Estimated by a model fitted to DFT

tetragonal SrTiO3, Sc on Ti's site next to W on Sr's site | ML-estimated HSE06 | binding energy evaluated at mid-gap: 0.3 eV
baddeleyite-type HfO2, complex of Nb in place of one Hf atom and interstitial Cr | ML-HSE06 (remark: shallow levels aren't counted) | transition level above valence band (+5/+4): 1.01 eV
Hf0.5Zr0.5O2 in hafnia's polar orthorhombic form, with Hf and Zr in alternate (001) planes, calcium replacing a hafnium atom paired with nitrogen at an oxygen site | surrogate HSE06 | energy released by the reaction Ca_Hf(-2) + N_O(+2) → Ca_Hf–N_O(0): 1.11 eV
rutile GeO2, complex of a Ga_O substitution and a Se_O substitution | estimated HSE06 | binding energy for Ga_O(0) + Se_O(0) → Ga_O–Se_O(0): 0.95 eV
AlAs, S interstitial [+1], zinc-blende | ML-predicted r2SCAN | energy barrier for diffusion (excluding formation): 1.32 eV
zinc-blende GaAs, substitutional silver on the gallium sublattice paired with interstitial chromium | ML-HSE06 | binding energy at E_F = the valence band's top: 0.84 eV
wurtzite GaN, sodium on the gallium site beside cadmium on the gallium site | surrogate HSE06 | binding energy (positive if they attract) (between neutral defects): 0.61 eV
silicon, 1NN complex of an extra Cr atom between lattice sites with the O interstitial | estimated HSE06 | complex binding energy for total charge 0: 0.55 eV